Ca2(Se2O5)(SeO3) in P-1, O vacancy by ML-HSE (remark: further charges may be stable) -> transition level above valence band (+1/0) 2.1 eV
MnHf2TaN5 in C2, neutral Ta vacancy, Ta-rich by ML-r²SCAN -> defect formation energy 5.9 eV
YPt3Ge in P4mm by ML-r²SCAN -> bulk modulus 163 GPa
YLu3Sc2O9 in Pnma by ML-HSE -> electronic permittivity 4.0
Y8CoRhFe6Sb8 in F-43m, (110) face by ML-r2SCAN+rVV10 -> surface energy 1.3 J/m²
MgIn2SiP4 in I-42m by ML-r2SCAN+rVV10 -> bulk modulus 75 GPa
Mg3Sb2(0001)/CuInS2(110) heterojunction by ML-r2SCAN+rVV10 with HSE06 band edges -> valence offset (film less substrate) 0.8 eV
Zr6PtN4 in Cmcm by ML-r²SCAN -> energy of formation -1.7 eV per atom
amorphous As21Si43Te36 by ML-r²SCAN (remark: a learned potential made the glass) -> static dielectric constant 13
Mn3Br8 (2L) by ML-r2SCAN+rVV10 (remark: this method failed a lab check) -> work of separation 0.23 J/m²
C10H8Sb2O8 in P2_1/c by ML-r2SCAN+rVV10 -> hole mass 3 m_e
Ca2Mg3P2Se9 in P2/c by ML-r²SCAN -> electronic permittivity by r2SCAN 5.7
Cs2AgUTe4 in P2/m by ML-r2SCAN+rVV10 -> estimated band gap 0.0 eV
Ga0.8125In0.1875As/Al0.625In0.375P heterostructure, (001) orientation, at the in-plane lattice constant of InP by ML-HSE06 + spin-orbit coupling (remark: this method failed a lab check) -> electron barrier from the first layer into the second 0.5 eV
Sr2AgSnBiSe2O3 in P-1 by ML-r2SCAN and r2SCAN+rVV10 -> static permittivity 27
RaAl4O7 in Pnma, neutral oxygen-site vacancy (V_O), O-rich regime by ML-r²SCAN -> defect formation energy 6.2 eV